The following values are all machine-learning estimates of the named functional's results, rather than calculations or measurements. Some random noise has been added.

Q: What is the ML-HSE06 pairing energy (positive = bound) for neutral defects for an interstitial tantalum atom next to a cobalt-for-tungsten substitution in 2H-tungsten disulphide (P6_3/mmc, #194)? A: about 5.1 eV.
Based on ML-r2SCAN, the dopant segregation energy (positive if the dopant prefers the semiconductor interior to every interface site) for an interstitial N atom at the interface of Ge(001) with an overlayer of ErGa₃ (remark: an idealized interface) is estimated at -2.82 eV.
For Ba on Si's site next to Sn on Si's site in diamond cubic Si (Fd-3m), the Eb (energy cost of separating the pair) for neutral defects at the ML-HSE06 level of theory is 0.1 eV.
As for interstitial Ti next to interstitial Zn in cubic Sc2O3 (Ia-3), the E_b (neutral pair from neutral constituents, isolated defects minus complex) with ML-HSE06 comes out at 0.4 eV.
For the Eb for neutral defects (isolated defects minus complex) for a Sn substitutional neighboring an interstitial Na atom in cubic diamond (C), the ML-HSE06 value is 0.0 eV.
For a vacancy of O next to P on O's site in α-Al2O3 (R-3c), ML-HSE06 gives the pair binding energy (energy released on pairing) for neutral defects as about 4.12 eV.
For a system consisting of a film of Pt(001) on WO₃(001) (monoclinic tungsten trioxide structure) with N at 1/4 monolayer coverage at the interface (remark: not checked against measurements), the ML-r2SCAN interfacial work of separation (both surfaces relaxed, impurity retained by the one that binds it more strongly) is about 0.08 J/m².
